{"compound": "6H-SiC (0001) contacted by Er", "method": "ML-r2SCAN with HSE06 band edges", "remark": "this method failed a lab check; 4f levels left out", "ΦBn [eV]": 1.0}
{"compound": "NbN on Ge(111)", "method": "ML-r2SCAN with HSE06 band edges", "remark": "this method failed a lab check", "ΦBn [eV]": 0.7}
{"compound": "GaN (000-1) contacted by YRh5", "method": "ML-r2SCAN with HSE06 band edges", "remark": "this method failed a lab check", "ΦBn [eV]": 0.7}
{"compound": "O-terminated diamond (110) contacted by EuSi2", "method": "ML-r2SCAN with HSE06 band edges", "remark": "this method failed a lab check", "ΦBn [eV]": 2.1}
{"compound": "MgRh on InAlAs2(110)", "method": "ML-r2SCAN with HSE06 band edges", "remark": "this method failed a lab check", "ΦBn [eV]": 0.6}
{"compound": "6H-SiC (000-1) contacted by Yb3Ge5", "method": "ML-r2SCAN with HSE06 band edges", "remark": "this method failed a lab check", "ΦBn [eV]": 2.3}
{"compound": "GaN (000-1) contacted by CrB2", "method": "ML-r2SCAN with HSE06 band edges", "remark": "this method failed a lab check", "ΦBn [eV]": 0.6}
{"compound": "Si (110) contacted by Zr3Cu4Si2", "method": "ML-r2SCAN with HSE06 band edges", "remark": "this method failed a lab check", "ΦBn [eV]": 0.3}